Estimated by a model fitted to DFT

Pm-3m RuAl(110) on Pm-3m TbMg(110); surrogate r²SCAN+rVV10; work of separation: 3.1 J/m^2